manganese molybdate (MnMoO4) [I-4, no. 82] | ML-HSE06 | estimated bandgap 4.20 eV
amorphous Co-Mo (46 at.% Mo, balance Co) | ML-r²SCAN (remark: a learned potential made the glass) | density (d) 9.71 g/cm³
F12RaSb2 [P-1, no. 2], point defect Va_F | ML-r2SCAN+rVV10 with HSE06 band edges (remark: further charges may be stable) | (+/0) charge transition level above the VBM 4.94 eV
pyrochlore gadolinium zirconate, Va_O migration, ion charge: -2, path: the easiest | ML-r2SCAN on a learned potential's paths | barrier height for migration 0.62 eV